Machine-learning estimates, not calculations

ML-estimated r²SCAN+rVV10 gives hexagonal V$_{2}$AlC(0001) covered by monoclinic NbSe$_{3}$(001) an interfacial work of separation of 3.4 J/m². ML-estimated r²SCAN+rVV10 predicts that Fd-3m Bi2Ir2O7(111) on P63/mmc BN(0001) (remark: this method failed a lab check: work of separation) has an interfacial work of separation of 0.5 J/m². ML-estimated r²SCAN+rVV10 gives Sc(0001) on InTaO4(010) (wolframite structure) (remark: this method failed a lab check: a work of adhesion's change between two substrates) an interfacial work of separation of 3.4 J/m². ML-estimated r²SCAN+rVV10 gives orthorhombic PdGe(101) covered by hexagonal LaCu$_{2}$(10-11) an interfacial work of separation of 2.4 J/m². ML-estimated r²SCAN+rVV10 gives Cu3Au-type PaIr$_{3}$(111) covered by trigonal Ta$_{2}$C(0001) an interfacial work of separation of 5.2 J/m². ML-estimated r²SCAN+rVV10 gives hexagonal Ti$_{2}$GaC(0001) covered by orthorhombic Pd$_{7}$Se$_{4}$(110) an interfacial work of separation of 4.3 J/m². ML-estimated r²SCAN+rVV10 predicts that hexagonal NiSb(10-11) covered by hexagonal NbN(10-10) has an interfacial work of separation of 2.1 J/m². ML-estimated r²SCAN+rVV10 gives orthorhombic BaBr$_{2}$(100) covered by tetragonal CdZnTe$_{2}$(100) [zincblende (110)] an interfacial work of separation of 0.3 J/m².